# Learned estimates of DFT results for materials that may not exist (not simulated directly)

## Al2IrAs2 (space group Pnnm, orthorhombic)
ML-r2SCAN results
minimum unscreened plasma frequency: 2.2 eV

## Ca2IrAl (space group Amm2, orthorhombic)
ML-r2SCAN results
minimum unscreened plasma frequency: 2.9 eV

## Ca2AgCu4Ge3 (space group P-4m2, tetragonal)
ML-r2SCAN results
minimum unscreened plasma frequency: 4.0 eV

## Gd2ZnGe4 (space group R-3m, rhombohedral)
ML-r2SCAN results
minimum unscreened plasma frequency: 2.1 eV

## MnNbVSe4 (space group Cm)
ML-r2SCAN+rVV10 results
minimum unscreened plasma frequency: 0.3 eV

## ordered Hf0.5Ti0.5As (space group P63mc, hexagonal)
ML-r2SCAN results
minimum unscreened plasma frequency: 2.1 eV

## Pd2Pt3Cu3 (space group C2/m, monoclinic)
ML-r2SCAN results
minimum unscreened plasma frequency: 3.6 eV

## Pd3Mo2Zn (space group Cmmm, orthorhombic)
ML-r2SCAN results
minimum unscreened plasma frequency: 4.0 eV